The numbers that follow are not calculations or measurements: all are machine-learned estimates of what the specified method would give. Some random noise has been added.

We consider the Nb(110)/TiO2-terminated BaTiO₃(001) junction incorporating H at 1.00 monolayer coverage (remark: not checked against measurements), for which the ML-estimated r2SCAN meta-GGA impurity-modified work of separation is 1.74 J m-2.
The table lists the ML-estimated r2SCAN meta-GGA separation energy per unit area (after relaxation, impurity kept on the side that minimizes the energy) for the interface between Sc(0001) and MgAl₂O₄(001) containing H at 1.70 monolayer coverage (remark: not checked against measurements) as 0.6 J m-2.
The value we adopt for the ML-estimated r2SCAN meta-GGA work of separation (relaxed, with the impurity staying on whichever surface gives the lower energy) of Sn(100) bonded to MoN(0001) with 7.0e14 O atoms per square centimetre in between (remark: not checked against measurements) is 1.1 J m-2.
Here the relaxed separation work for the In(101)/NiSi(011) interface with 1.09 ML of Cr (remark: this method has passed no lab check, and failed one on pairs that react) is given by ML-estimated r2SCAN+rVV10 as about 2.8 J m-2.
This section concerns a film of Ni(111) on β-silicon nitride-structured Si₃N₄(0001) with N impurities at 2.0e14 cm⁻² at the interface (remark: this method failed its lab check), whose relaxed separation work in ML-estimated r2SCAN+rVV10 is 2.27 J m-2.
Note on the interface between Co(0001) and Ta₂O₅(100) containing S at an areal density of 2.5 nm^-2 (remark: this method failed a lab check: a work of adhesion's change between two substrates): relaxed interfacial work of separation with ML-estimated r2SCAN+rVV10 is 0.4 J m-2.
ML-estimated r2SCAN meta-GGA predicts the work of separation for rock salt-structured TaN(110) covered first with N at a dose of 9.8e14 cm^-2 and then with Sn(100) (remark: not checked against measurements) to be about 0.07 J m-2.
When Cu(111)/TiSi-terminated Ti₅Si₃(0001) with B impurities at 8.4e14 cm⁻² between film and substrate (remark: not checked against measurements) is treated with ML-estimated r2SCAN meta-GGA, the film-substrate work of separation (including relaxation, with the impurity remaining on the surface where it is more stable) is about 3.4 J m-2.
